These calculated values have been blurred a little, so none is exact.

In the approximate r2SCAN (VASP, relaxed) description of sample 1 of the junction between amorphous Ti0.62(Si,Ge)0.38 and the underlying Si0.5Ge0.5 with one Sb atom in an interstice of the film (site 3, coordination shell of 3 Ti, 3 Ge and 3 Si), the shift of the electron barrier is about -0.1 eV.
[approximate r2SCAN (VASP, relaxed)] The shift of the electron barrier for In_Ge at film site 11 of the a-Ti0.50(Si,Ge)0.50/Si0.5Ge0.5 contact (wide sample 4, neighbors: 4 Ti, 2 Ge, 1 Si) is 0.0 eV.
Result for the As-doped a-Ti0.50(Si,Ge)0.50/Si0.5Ge0.5 contact (wide sample 1, dopant on Si site 1 in plane 4, coordination: 2 Ge + 2 Si), approximate r2SCAN (VASP, relaxed) level, shift of the electron barrier: about -0.37 eV.
The approximate r2SCAN (VASP, unrelaxed, k points: 4) prediction for the shift of the electron barrier of As for Ge in the film (site 6, with 5 Ti and 2 Si as neighbours) at a contact of amorphous Ti0.50(Si,Ge)0.50 on Si0.5Ge0.5, sample 6 is 0.21 eV.
Within the approximate r2SCAN (VASP, relaxed, k points: 4) approximation, the shift of the electron barrier for Al for Si in plane 3 (site 1, with 4 Si as neighbours) at a contact of amorphous Ti0.50Si0.50 on Si, sample 11 takes the value 0.17 eV.
